Surrogate-model predictions

Within surrogate r²SCAN+rVV10, a film of cubic NiMnSb(100) on orthorhombic BaZnF₄(010) (remark: this method failed a lab check: work of separation) is found to have a work of separation per unit area of 0.7 J m⁻².
Os(0001) on LaAlO₃(101̄4) was studied in surrogate r²SCAN+rVV10 (remark: this method failed a lab check: a work of adhesion's change between two substrates), where its interface separation energy equals 1.5 J m⁻².